At the ML-DFT (r2SCAN) level, MoBe15Br16 in Cm shows a B_0 of 15.7 GPa.
At the ML-r2SCAN+rVV10 with HSE06 band edges level, a tetragonal Ni3P(101)/SiC(110) [F-43m] Schottky contact, lattice match 2 (remark: this method failed a lab check) shows an electron barrier height of 0.73 eV.
At the ML-DFT (r2SCAN) level, amorphous Hf64Ti20La9Si7 oxide (remark: a learned potential made the glass) shows a total dielectric constant (electronic + ionic) of 19.7.
At the ML-r2SCAN+U+rVV10 level, Hf2Ni15Pt3O30 in P-3m1 shows a plasma energy of 1.01 eV.
At the ML-DFT (r2SCAN) level, GdScB2O6 in R-3 shows a CBM effective mass of 7.2 m_e.
According to ML-r2SCAN+rVV10, monolayer h-BN on PtTe2 has an unrelaxed W_sep of 0.25 J m⁻².
According to an ML model of the study of a defect (r2SCAN, against HSE06's band edges, with one trapped carrier's self-interaction removed), a chlorine interstitial defect in SnInAgS4 in I-4 (remark: further charges may be stable) has an E_form (mid-gap Fermi level, growth conditions favoring the defect) of 1.74 eV.
At the ML-HSE06 on a learned potential's paths level, diffusion of interstitial calcium in scheelite-type WCaO4 (ion charge: 2, path: the easiest) shows an E_m of 0.46 eV.
According to ML-DFT (r2SCAN), the a-SiO2/a-HfO2 interface with Be–C oxide interlayer (cation ratio 75:25) (remark: a learned potential made the glass; this method failed a lab check; the HfO2 is largely crystalline) has a ΔV_T of 0.060 V.
At the ML-DFT-LDA level, ZnZr5Ge2O16 in R-3 shows an enthalpy of formation of -2.86 eV atom⁻¹.
At the ML-hybrid DFT (HSE06) level, a fluorine-on-tellurium substitution in RuSbTe in P2_1/c (remark: further charges may be stable) shows an E(0/1-) - E_VBM of 0.54 eV.
According to ML-DFT (r2SCAN), Sr4IrSeO9 in Pmmm has a shear modulus μ of 57 GPa.